# Output of a DFT surrogate for possibly hypothetical materials (not simulated directly)

When Ga2AsSb with an Er2Zr2O7 overlayer is calculated with ML-r2SCAN with hybrid band edges (remark: a learned potential made the glass; this method failed a lab check; 4f levels left out), the conduction-band offset ΔE_c (Er2Zr2O7 minus Ga2AsSb) is 2.30 eV.
We ran ML-DFT-r2SCAN on Ba9Sr6Pt2Au (Cmmm) and found that its predicted E_gap is 0.00 eV.
We ran ML-DFT-r2SCAN on the B–As antisite pair in BAs (F-43m, cubic) (charge: 0) and found that its antisite pair formation energy (nearby sites) is 3.08 eV.
When O migration by the interstitial mechanism in ZrOS (P-62m) (path: the easiest) is calculated with ML-r2SCAN on a learned potential's paths, the migration energy ΔE_m is 0.73 eV.
When the (20-3) facet of scandium aluminum germanide (Sc2Al3Ge2) (C2/m, monoclinic) is calculated with ML-r2SCAN+rVV10, the vacuum work function is 4.16 eV.
We ran ML-r2SCAN with hybrid band edges on amorphous Hf0.8Ba0.2O1.8 on GaN (remark: a learned potential made the glass; this method failed a lab check) and found that its conduction-band offset ΔE_c (Hf0.8Ba0.2O1.8 minus GaN) is 1.99 eV.
When Fm-3m LaH2(110)/Fm-3m Li3Sb(100), lattice match 3 is calculated with ML-r2SCAN+rVV10 with HSE06 band edges (remark: this method failed a lab check), the electron injection barrier is 0.36 eV.
We ran ML-r2SCAN+rVV10 on thallium barium sulfide (Tl2BaS2) (I-42d, tetragonal) and found that its electron effective mass m* is 0.58 m_0.
We ran ML-r2SCAN+rVV10 on a neutral missing aluminum atom (v_Al) in aluminum gallium phosphide (Al7GaP8) (F-43m, cubic) (μ_Al at the Al-rich limit) and found that its formation energy E_f is 5.43 eV.
When CoGeMoSe6 (P63mc, hexagonal) is calculated with ML-r2SCAN+rVV10, the predicted E_gap is 0.00 eV.
We ran an ML model of a learned potential on Sn0.73Al0.27O1.865 glass and found that its mass density ρ_m is 4.37 g cm⁻³.
We ran ML-DFT-r2SCAN on Hf3Si on a HfSiO4 substrate, with 4.5 O/nm² at the interface (remark: a learned potential made the glass) and found that its work of separation W_sep without relaxation is 2.40 J/m².
When intermetallic Sr2Pd4Al3 (Cmce, orthorhombic) is calculated with ML-DFT-r2SCAN, the shear modulus is 30.0 GPa.
When HfScOxNy glass (Hf:Sc = 67:33, O:N = 85:15) is calculated with ML-r2SCAN+rVV10 (remark: a learned potential made the glass), the energy of formation is -3.44 eV per atom.
When GaN with a Ti0.6Be0.4O1.37P0.15 overlayer is calculated with ML-r2SCAN with hybrid band edges (remark: a learned potential made the glass; this method failed a lab check), the conduction-band offset ΔE_c (Ti0.6Be0.4O1.37P0.15 minus GaN) is 1.04 eV.
We ran ML-r2SCAN+rVV10 on 1L-MoSi2N4 supported on TaS2 and found that its ideal work of separation (unrelaxed) is 0.32 J/m².
When In0.67Ga0.2Si0.13O1.565 glass is calculated with ML-r2SCAN+rVV10 (remark: a learned potential made the glass), the energy of formation is -2.00 eV per atom.
When the Ba0.5Pb0.5Zr0.5Ti0.5O3–LaScO3 heterointerface grown on La0.5Bi0.5LuO3(001) is calculated with an ML model of a dielectric-dependent hybrid + SOC (remark: this method failed a lab check), the conduction band offset E_c(LaScO3) − E_c(Ba0.5Pb0.5Zr0.5Ti0.5O3) is 2.06 eV.
When hafnium titanium carbide (HfTi2C3) (P-3m1, trigonal) is calculated with ML-DFT-r2SCAN (remark: without LO-TO splitting), the highest optical phonon frequency at Γ is 713 cm⁻¹.
We ran ML-r2SCAN+rVV10 on amorphous Si46Hf36Ba18 oxide (remark: a learned potential made the glass) and found that its modulus of elasticity is 76 GPa.
We ran ML-DFT-r2SCAN on C7H6BFO2 (I4/mmm, tetragonal) and found that its mean linear CTE at 300 K is 20.6 10⁻⁶/K.
When the Pm-3m RbMnF3(100)/I41/a BaMoO4(112) heterointerface is calculated with ML-r2SCAN+rVV10 with HSE06 band edges, the valence band offset E_v(RbMnF3) − E_v(BaMoO4) is 1.74 eV.
When VMn3P4 (Pm) is calculated with ML-DFT-r2SCAN, the predicted E_gap is 0.00 eV.
We ran ML-r2SCAN+rVV10 on LiSbP2S6 (Cc, monoclinic) and found that its m_h is 1.94 m_0.
When In0.5Ga0.5As/In0.8125Al0.1875As on GaAs(110) is calculated with ML-HSE06 + SOC (remark: this method failed a lab check), the conduction band offset E_c(In0.8125Al0.1875As) − E_c(In0.5Ga0.5As) is -0.02 eV.
We ran ML-DFT-r2SCAN on the (112) facet of strontium tin antimonide (SrSnSb2) (P4/nmm, tetragonal) and found that its surface energy is 0.40 J/m².
We ran ML-r2SCAN+rVV10 on Lu3AlO6 (P21/m) and found that its m_h is 2.26 m_0.
When amorphous Ga21S53Te26 is calculated with ML-r2SCAN+rVV10 (remark: a learned potential made the glass), the modulus of elasticity is 24.8 GPa.
We ran ML-DFT-r2SCAN on SiGe(001) covered by TaC and found that its specific interface energy γ_i is 1.42 J/m².
We ran ML-r2SCAN+D3 on As34Ga6Te60 glass (remark: a learned potential made the glass) and found that its ΔE_f is 0.06 eV per atom.
We ran ML-HSE06 + SOC on the GaAs0.125P0.5625Sb0.3125–In0.4375Ga0.5625As0.5625P0.4375 heterointerface grown on GaP(001) (remark: this method failed a lab check) and found that its conduction band offset E_c(In0.4375Ga0.5625As0.5625P0.4375) − E_c(GaAs0.125P0.5625Sb0.3125) is -0.11 eV.
We ran ML-G0W0 with spin-orbit coupling on C9H12N8 (P21, monoclinic) and found that its predicted E_gap is 5.93 eV.